Rough figures, taken from calculations and perturbed at random

crystal & symmetry & system & method & remark & result \\
\hline
Si & - & complex formed by substitutional aluminum and substitutional tin (Al_Si–Sn_Si) & approximate hybrid DFT (HSE06) & Al_Si–Sn_Si(0) may not be converged & pair binding energy for Al_Si′ + Sn_Si× + h⁺ ⇌ (Al_Si–Sn_Si)× (positive if bound) 0.26 eV \\
GaN & - & complex formed by indium replacing gallium and a nitrogen self-interstitial (In_Ga–Nᵢ) & approximate hybrid DFT (HSE06) & - & pair binding energy for In_Ga× + Nᵢ× ⇌ (In_Ga–Nᵢ)× (positive if bound) -0.26 eV \\
monoclinic HfO₂ & P2₁/c, No. 14 & complex formed by lanthanum replacing hafnium and nitrogen replacing oxygen (La_Hf–N_O) & approximate hybrid DFT (HSE06) & the host may rearrange around La_Hf–N_O(+3) & pair binding energy for La_Hf′ + N_O•••• ⇌ (La_Hf–N_O)••• (positive if bound) 1.27 eV \\
monoclinic ZrO2 & P21/c & Hf on Zr's site next to a vacancy of O & approximate hybrid DFT (HSE06) & - & pair binding energy for Hf_Zr× + v_O• ⇌ (Hf_Zr–v_O)• (positive if bound) 0.39 eV \\
α-quartz SiO₂ & - & complex formed by boron replacing silicon and potassium in an interstitial position (B_Si–Kᵢ) & approximate hybrid DFT (HSE06) & - & pair binding energy for B_Si′ + Kᵢ• ⇌ (B_Si–Kᵢ)× (positive if bound) 1.11 eV \\
argutite (GeO₂) & - & complex formed by gallium replacing germanium and silicon replacing germanium (Ga_Ge–Si_Ge) & approximate hybrid DFT (HSE06) & - & pair binding energy for Fermi energy at mid-gap (positive if bound) 0.14 eV \\
beta-Ga2O3 & C2/m & In on Ga's site next to interstitial Ga & approximate hybrid DFT (HSE06) & - & pair binding energy for In_Ga× + Gaᵢ••• ⇌ (In_Ga–Gaᵢ)••• (positive if bound) 0.06 eV \\
monoclinic InGaZnO₄ & P2/m, No. 10 & complex formed by antisite zinc on the gallium sublattice and antisite zinc on the gallium sublattice (Zn_Ga–Zn_Ga), ordered alloy & approximate hybrid DFT (HSE06) & - & pair binding energy for Zn_Ga′ + Zn_Ga′ ⇌ (Zn_Ga–Zn_Ga)′′ (positive if bound) -0.87 eV \\
alpha-Al₂O₃ & R-3c, No. 167 & complex formed by fluorine replacing oxygen and magnesium replacing aluminum (F_O–Mg_Al) & approximate hybrid DFT (HSE06) & - & pair binding energy for F_O′ + Mg_Al′ ⇌ (F_O–Mg_Al)′′ (positive if bound) -0.25 eV \\
4H-SiC & P63mc & Cl on C's site next to Si on C's site & approximate hybrid DFT (HSE06) & - & pair binding energy for Fermi energy at the valence band edge (positive if bound) -0.27 eV \\
tetragonal HfSiO₄ & I4₁/amd, No. 141 & complex formed by fluorine replacing oxygen and a missing silicon atom (F_O–v_Si) & approximate hybrid DFT (HSE06) & the host may rearrange around F_O–v_Si(+2); a lower state of F_O–v_Si(+2) may be missing; F_O–v_Si can rearrange into a lower defect; v_Si(+2) can rearrange into a lower defect; the host may rearrange around v_Si(+2); v_Si can rearrange into a lower defect & pair binding energy for Fermi energy at the valence band edge (positive if bound) 2.78 eV \\
diamond-cubic Ge & Fd-3m & S on Ge's site next to Sn on Ge's site & approximate hybrid DFT (HSE06) & - & pair binding energy for Fermi energy at mid-gap (positive if bound) 0.24 eV \\
beta-Si₃N₄ & - & complex formed by magnesium replacing silicon and a missing nitrogen atom (Mg_Si–v_N) & approximate hybrid DFT (HSE06) & - & pair binding energy for Mg_Si× + v_N• ⇌ (Mg_Si–v_N)• (positive if bound) 4.26 eV \\